Output of a DFT surrogate for possibly hypothetical materials (not first-principles results)

ML-r2SCAN meta-GGA run on CuPdSe2 (Pmna, orthorhombic) finished: elastic modulus c44 = 13 GPa
ML-r2SCAN meta-GGA run on NbNi2Cu (Pmmn) finished: elastic modulus c44 = 72 GPa
ML-r2SCAN meta-GGA run on LaPt2P2 (P4/nmm, tetragonal) finished: elastic modulus c44 = 72 GPa
ML-r2SCAN meta-GGA run on Mg2VIr5Rh2 (P4/mbm, tetragonal) finished: elastic modulus c44 = 145 GPa
ML-r2SCAN meta-GGA run on Co2Ni6H (C2/m, monoclinic) finished: elastic modulus c44 = 119 GPa
ML-r2SCAN meta-GGA run on Tb2YAlSe6 (Cmc21, orthorhombic) finished: elastic modulus c44 = 18 GPa
ML-r2SCAN meta-GGA run on CaPdO3 (P63mc, hexagonal) finished: elastic modulus c44 = 31 GPa
ML-r2SCAN+rVV10 run on La3Y3InSe8 (R-3m, rhombohedral) finished: elastic modulus c44 = 35 GPa
ML-r2SCAN+U run on Bi2NiReO6 (R3, rhombohedral) finished: elastic modulus c44 = 49 GPa
ML-r2SCAN+rVV10 run on Ba4PtSnZn2 (P-6m2, hexagonal) finished: elastic modulus c44 = 2 GPa
ML-r2SCAN meta-GGA run on Ca8Mg2AgPt (F-43m, cubic) finished: elastic modulus c44 = 12 GPa
ML-r2SCAN meta-GGA run on SrPt2Se4 (P21/m, monoclinic) finished: elastic modulus c44 = 16 GPa
ML-r2SCAN meta-GGA run on Y6C2CoAs3 (C2/m, monoclinic) finished: elastic modulus c44 = 65 GPa
ML-r2SCAN+rVV10 run on LaAgTeSe (Cmm2, orthorhombic) finished: elastic modulus c44 = 22 GPa
ML-r2SCAN+U run on CuMn(CO3)2 (P2/c, monoclinic) finished: elastic modulus c44 = 37 GPa
ML-r2SCAN meta-GGA run on Ca2NiIr4Si3 (P-4m2) finished: elastic modulus c44 = 58 GPa
ML-r2SCAN+rVV10 run on BiLaSe3 (P21/m, monoclinic) finished: elastic modulus c44 = 24 GPa
ML-r2SCAN+rVV10 run on CaRhBiSb (Cmcm, orthorhombic) finished: elastic modulus c44 = 19 GPa
ML-r2SCAN+rVV10 run on SbAlSeBr4 (I-4, tetragonal) finished: elastic modulus c44 = 6 GPa
ML-r2SCAN meta-GGA run on InCa2BrO6 (P-1, triclinic) finished: elastic modulus c44 = 50 GPa
ML-r2SCAN+rVV10 run on Ta3Tl2S2 (Imm2) finished: elastic modulus c44 = 33 GPa
ML-r2SCAN meta-GGA run on V3S4 (C2/m, monoclinic) finished: elastic modulus c44 = 71 GPa
ML-r2SCAN meta-GGA run on GaAl7O12 (R-3) finished: elastic modulus c44 = 149 GPa
ML-r2SCAN meta-GGA run on Mn2CoB2 (P4/mbm) finished: elastic modulus c44 = 199 GPa